Ba2MgPt4Sn3 (P-4m2); ML-r²SCAN; elastic constant (C12) 51 GPa
Zn3Se2Br2 (I213); ML-r²SCAN+rVV10; elastic constant (C12) 22 GPa
SrSbF5 (P-31m); ML-r²SCAN; elastic constant (C12) 37 GPa
V6AlN2 (C2); ML-r²SCAN; elastic constant (C12) 150 GPa
Sr3Ti2Zn2Sn2O13 (P21); ML-r²SCAN; elastic constant (C12) 90 GPa
Sr13Nb14O42 (P-1); ML-r²SCAN; elastic constant (C12) 116 GPa
gallium sesquitelluride (Cc); ML-r²SCAN+rVV10; elastic constant (C12) 20 GPa
Mn4Rh2As3 (Amm2); ML-r²SCAN; elastic constant (C12) 77 GPa
Sc4CPS2 (P2/m); ML-r²SCAN; elastic constant (C12) 59 GPa
Sr2CaMg6 (P6/mmm); ML-r²SCAN; elastic constant (C12) 17 GPa
SrMgMnF6 (P312); ML-r²SCAN+U; elastic constant (C12) 63 GPa
Ca2CuIn8 (P4/mmm); ML-r²SCAN; elastic constant (C12) 31 GPa
SrCo2F6 (Immm); ML-r²SCAN+U; elastic constant (C12) 55 GPa
Hf3Fe2Cl6F11 (Pnn2); ML-r²SCAN+U; elastic constant (C12) 18 GPa
LaHfO2(AsO4) (P21/c); ML-r²SCAN; elastic constant (C12) 88 GPa
LiMnBi (P4/nmm); ML-r²SCAN+rVV10; elastic constant (C12) 15 GPa
SrNiMnF6 (P312); ML-r²SCAN+U and HSE06; elastic constant (C12) 67 GPa
MgRhPtSn (F-43m); ML-r²SCAN; elastic constant (C12) 149 GPa
Cs3OBr (Pnma); ML-r²SCAN+rVV10; elastic constant (C12) 13 GPa
Zr3Tc (Cmcm); ML-r²SCAN; elastic constant (C12) 87 GPa
Zr6Al23 (Fm-3m); ML-r²SCAN; elastic constant (C12) 68 GPa
VCrGe2O7 (Pm); ML-r²SCAN+U; elastic constant (C12) 135 GPa
Ti2CoB6 (Pmma); ML-r²SCAN; elastic constant (C12) 130 GPa
Ra2MgVO6 (Fm-3m); ML-r²SCAN+U; elastic constant (C12) 95 GPa